Output of a DFT surrogate for possibly hypothetical materials (not calculations)

Task: estimate the ML-DFT-r2SCAN result for PbMoO4 (space group P21/c).
Answer: high-frequency dielectric constant ε_∞ (r2SCAN) 4.5

Task: estimate the ML-DFT-r2SCAN result for Mg5Be4Cd9Te18 (space group P1).
Answer: high-frequency dielectric constant ε_∞ (r2SCAN) 6.7

Q: What does ML-DFT-r2SCAN give for Y₁₄Zn₇SiSe₃₀ (space group P2₁)?
A: The high-frequency dielectric constant is 7.4.

Q: What does ML-DFT-HSE06 give for Na4PdIn3O8 (space group C2/m)?
A: The high-frequency dielectric constant is 3.9.

Task: estimate the ML-DFT-HSE06 result for BiSb₃O₉ (space group P2₁/m).
Answer: high-frequency dielectric constant 4.4

Q: What does ML-HSE06, on the structure from r2SCAN+U give for the tantalum vanadium oxide Ta₂VO₆ (space group P4₂/mnm)?
A: The ion-clamped dielectric constant from the HSE06 hybrid functional is 5.7.

Q: What does ML-DFT-r2SCAN give for BiGaS3 (space group Cmcm)?
A: The high-frequency dielectric constant ε_∞ (r2SCAN) is 9.

Task: estimate the ML-DFT-r2SCAN result for RbHSeOF₄ (space group P2₁).
Answer: high-frequency dielectric constant 2.1